Surrogate-model predictions

Q: What does estimated HSE06 give for the nearest-neighbour configuration of Te substituting for O and the Se-on-O substitution in polar orthorhombic HfO2 (remark: shallow levels aren't counted)?
A: The energy of the +2/0 transition above the valence band top is 2.24 eV.